Surrogate-model predictions

Calculations on Ru on C's site next to W on C's site in 4H-SiC with ML-predicted HSE06 yield a binding energy associated with Ru_C(+1) + W_C(+2) → Ru_C–W_C(+3) of -0.26 eV.

With ML-predicted HSE06, we obtain for a Co interstitial paired with a Li_i interstitial in o-HfO2 (Pca21) a binding energy (positive if they attract) (Co_i(+3) + Li_i(+1) → Co_i–Li_i(+4)) of -0.28 eV.

Calculations on Sc occupying one Ga site paired with Fe on the Ga sublattice at nearest-neighbour distance in β-Ga2O3 with estimated HSE06 yield a stabilization energy of the pair in Fe_Ga(-1) + Sc_Ga(0) → Fe_Ga–Sc_Ga(-1) of 0.08 eV.

With ML-HSE06, we obtain for a nearest-neighbor pair of N in place of one S atom and B in place of one Mo atom in bulk 2H-MoS2 a binding energy (positive if they attract) (Fermi level at mid-gap) of -0.3 eV.